Machine-learning estimates, not calculations

formula & space group & case & functional & pairing energy for Cd$_{Ga}$ (q = 0) + Ti$_{Ga}$ (q = +1) ⇌ (Cd$_{Ga}$-Ti$_{Ga}$) (q = +1) (positive means attraction) [eV] \\
\hline
β-Ga$_2$O$_3$ & C2/m, No. 12 & Cd-for-Ga substitution adjacent to a Ti-for-Ga substitution (CdGa–TiGa) & estimated HSE06 hybrid DFT & 0.27 \\